Surrogate-model predictions for materials that may not exist (not simulated directly).

Within ML-r2SCAN+D3, amorphous Ge21As14Te47Se18 (remark: a learned potential made the glass) is found to have a predicted gap without tail states of 1.11 eV.
the tetragonal AlInAs2(001) [zincblende (100)]/hexagonal MoSe2(0001) interface, lattice match 2 was studied in ML-r2SCAN+rVV10 with HSE06 band edges, where its valence offset (film less substrate) equals 0.65 eV.
P63/mmc Ru(0001) on P21/c Ag2SiS3(10-1) was studied in ML-r2SCAN+rVV10 (remark: this method failed a lab check), where its work of separation equals 1.85 J/m².
Ca1 Cu1 La1 S3 in Pnma was studied in ML-vdW-DF3-opt2, where its predicted band gap equals 1.03 eV.
Within ML-DFT (r2SCAN), an isolated Nb impurity in Ru in P63/mmc is found to have a heat of solution from its element of -0.55 eV.
amorphous Ag12Sb10Te35Se43 was studied in ML-r2SCAN+rVV10 (remark: a learned potential made the glass), where its Young's modulus equals 23.5 GPa.
Within ML-r2SCAN+rVV10, Dy2 Mg1 Y6 in P-62m (remark: 4f levels left out) is found to have a predicted band gap of 0.00 eV.
Within ML-DFT (r2SCAN), Li6 Mg1 Se1 Te3 in R3 (absolute temperature 300 K) is found to have an isotopically pure lattice thermal conductivity of 2.44 W/(m K).
Within ML-r2SCAN+rVV10, C12H14CdCl2Se2 in P21/c is found to have a predicted band gap of 3.36 eV.
Within ML-DFT (r2SCAN), a dilute Zn solute in Al in Fm-3m is found to have a heat of solution from its element of 0.18 eV.
Within ML-r2SCAN+rVV10, Ag1 In2 Sb1 Se5 Si1 Te2 in P-1 is found to have a mean electron effective mass of 0.48 m_e.
Within ML-hybrid DFT (HSE06), Cu1 K1 Np1 S3 in Cmcm is found to have a predicted band gap of 2.03 eV.
Within ML-hybrid DFT (HSE06), Br on O's site in AgZnPO4 in P21/c (remark: further charges may be stable) is found to have a transition level above valence band (0/-1) of 2.68 eV.
Ag3 Ca22 Cd2 La3 O30 in C2/m was studied in ML-DFT (r2SCAN), where its mean electron effective mass equals 0.68 m_e.
Within ML-DFT (r2SCAN), a (100)-oriented Ag2 Mg1 O6 Se2 surface in C2/m is found to have a surface energy of 0.30 J/m2.
Within ML-r2SCAN on a learned potential's paths, V_Ca migration in Au1 Ba1 Ca1 Sb1 in F-43m (path: the easiest) is found to have a migration barrier of 1.08 eV.